an ML model of a learned potential predicts that amorphous As12Se88 has a mass density of 4.11 g cm⁻³.